About these data: all values are estimated by a machine-learned model of the named method and are neither calculated nor measured. Some random noise has been added.

ML-hybrid DFT (HSE06) predicts the E_bind for neutral defects (energy released on pairing) for a Zr–Sn defect pair (Zr_i–Sn_Ge) in zinc-blende Si0.5Ge0.5 (an ordered alloy) to be about 0.6 eV.
Result for the H-Sr pair (H_C–Sr_Si) in 3C-SiC (F-43m, no. 216), ML-hybrid DFT (HSE06) level, binding energy (positive if they attract) (between neutral defects): 3.30 eV.
The short answer is that the ML-hybrid DFT (HSE06) pairing energy (neutral pair from neutral constituents, energy released on pairing) for the Be_Ga-Hᵢ associate in beta-Ga₂O₃ (C2/m, monoclinic) is 4.10 eV.
Q: What is the ML-hybrid DFT (HSE06) association energy (neutral pair from neutral constituents, positive if bound) for the Zn_{Si}-W_{i} associate in zircon (ZrSiO4)? A: 7.2 eV.
Density functional theory with ML-hybrid DFT (HSE06) puts the pair binding energy for neutral defects (> 0 is attractive) for interstitial Co next to interstitial Zr in diamond-cubic Ge (Fd-3m) at 1.6 eV.
Here the binding energy (positive means attraction) for neutral defects for the F–Sc complex (F_O–Sc_i) in alpha-alumina is given by ML-hybrid DFT (HSE06) as -1.4 eV.
The ML-hybrid DFT (HSE06) binding energy (positive if they attract) (between neutral defects) for Bi on O's site next to interstitial Hf in Cu2O (Pn-3m) is 1.2 eV.
Note on the nitrogen interstitial at an interface site in the a-Ta₀.₇Ga₀.₃O₂.₂/Si(100) stack (remark: an idealized interface; a learned potential made the glass): minimum segregation energy (interface minus semiconductor interior, at the most favourable site) with ML-DFT (r2SCAN) is about -1.3 eV.
Entry for the Zn_i defect added to a vacancy decorated with four In on adjacent substitutional sites in diamond cubic elemental silicon (#227): ML-hybrid DFT (HSE06) interstitial trapping energy (energy before capture minus energy after, neutral charge states throughout) = 1.7 eV.
Using ML-DFT (r2SCAN), we find that the relaxed separation work (lower of the values for leaving the impurity on the film or on the substrate) for the interface between Sb(0001) and Ti-ended Ti₂SnC(0001) containing 0.71 ML of hydrogen (remark: not checked against measurements) is 1.5 J/m².
The table lists the ML-hybrid DFT (HSE06) binding energy E_b (energy released on pairing) for neutral defects for the Zr-Si pair (Zr_i–Si_O) in beta-gallium oxide as 0.9 eV.
Our ML-DFT (r2SCAN) estimate of the work of adhesion (energy per area to part the interface into relaxed surfaces, leaving the impurity where the energy is lower) for the Ru(0001)/PbO(001) interface with 8.4 silicon atoms per square nanometre (remark: not checked against measurements) is 0.20 J/m².
Q: What is the ML-hybrid DFT (HSE06) interstitial trapping energy for the vacancy-dopant cluster SV in Si after capturing hafnium at an interstitial site (remark: all defects neutral)? A: 3.1 eV.
